Values estimated by a neural network for materials that may not exist.

Calculations on CsTbS₂ (space group P6₃/mmc) with ML-DD-r²SCANH (remark: 4f levels left out) yield an estimated VBM–CBM gap of 3.78 eV.

With ML-r²SCAN+rVV10, we obtain for titanium-phosphorus-tellurium glass (36 at.% Ti, 58 at.% P and 6 at.% Te) (remark: a learned potential made the glass) a formation energy of -0.70 eV/atom.

With ML-r2SCAN meta-GGA, we obtain for Ba₂RhPd (space group P2/m) a shear modulus of elasticity of 11.6 GPa.

Calculations on MgGa₂SiN₄ (space group Pmn2₁) (temperature: 300) with ML-r²SCAN+rVV10 yield an average lattice thermal conductivity κL at room temperature without isotope scattering (Boltzmann transport equation, r2SCAN) of 89 W/(m K).

Calculations on a C(N) center in EuSc₁₀S₆N₃O₆ (space group C2/m) with ML-r²SCAN with HSE06 band edges (remark: further charges may be stable) yield a (0/1-) defect level above the top of the valence band of 1.04 eV.

With ML-r²SCAN and r²SCAN+rVV10, we obtain for CsKCd₃Br₈ (space group P2₁/m) a low-frequency dielectric constant of 7.5.

With ML-HSE06 hybrid DFT, we obtain for an In(Te) center in K₃In₂Te₄ (space group P1̄) (remark: further charges may be stable) a (0/1-) defect level above the top of the valence band of 1.39 eV.

With ML-r2SCAN meta-GGA, we obtain for the (211̄) facet of ZnAgF₄ (space group C2/m) an E_vac − E_VBM of 7.86 eV.

With ML-r2SCAN meta-GGA, we obtain for CuAl₂ in contact with Ge(100) an energy per unit interface area of 0.93 J/m^2.

With ML-r2SCAN meta-GGA, we obtain for Rh3Sb2Se2 (space group P21/c) an estimated VBM–CBM gap of 0.00 eV.

Calculations on K₂O(110)/Ba₂ZnAs₂(010) with ML-r²SCAN+rVV10 (remark: this method failed a lab check) yield an interfacial work of separation of 0.67 J/m^2.

With ML-r2SCAN meta-GGA, we obtain for the (11-20) surface of Ti3VMo (space group R3m) a work function of 4.38 eV.

Calculations on LaGa4Pd (space group Cmcm) with ML-r²SCAN+rVV10 yield a compression modulus of 88 GPa.

With ML-r2SCAN meta-GGA, we obtain for K6Zn15NiS2O25 (space group Fm-3m) a me* of 0.39 m₀.

Calculations on germanium-antimony-tellurium-sulfur glass (34 at.% Ge, 26 at.% Sb, 35 at.% Te and 5 at.% S) with an ML model of a learned potential yield a density of 5.52 g/cm³.

Calculations on the (001) facet of KYGe₂O₆ (space group C2/c) (from the bulk band edges) with ML-HSE06 hybrid DFT yield an E_vac − E_VBM of 7.48 eV.

With ML-HSE06 hybrid DFT, we obtain for CaLaCoNiO6 (space group P-1) an estimated VBM–CBM gap of 0.12 eV.

With an ML model of a dielectric-dependent hybrid + spin-orbit coupling, we obtain for Ba0.5Pb0.5HfO3/CaHfO3 on K0.5Na0.5TaO3(001) (remark: this method failed a lab check) a valence-band edge of Ba₀.₅Pb₀.₅HfO₃ above that of CaHfO₃ of 0.86 eV.

Calculations on P-4m2 InGaSb2(100) [zincblende (110)] on I41/amd LuVO4(110) with ML-r²SCAN+rVV10 with HSE06 band edges yield a valence-band edge of InGaSb₂ above that of LuVO₄ of 4.08 eV.

Calculations on lanthanum-yttrium-magnesium glass (71 at.% La, 17 at.% Y and 12 at.% Mg) with ML-r2SCAN meta-GGA (remark: a learned potential made the glass) yield a density of 5.52 g/cm³.

Calculations on the Ge/Ge heterojunction on GaAs(110) with ML-HSE06 + spin-orbit coupling (remark: this method failed a lab check) yield a conduction-band edge of the second layer above that of the first layer of 0.00 eV.

Calculations on CsBeNb₁₀Tl₃O₂₈ (space group C2/m) with ML-G0W0 with spin-orbit coupling yield an estimated VBM–CBM gap of 3.73 eV.

Calculations on La₂ScAlO₆ (space group P2₁/c) with ML-r2SCAN meta-GGA yield a low-frequency dielectric constant of 26.7.

Calculations on Si₃₄.₈La₂.₂O₄₂.₈N₂₀.₁ glass with ML-r2SCAN meta-GGA (remark: a learned potential made the glass) yield an estimated band gap (tail states included) of 3.39 eV.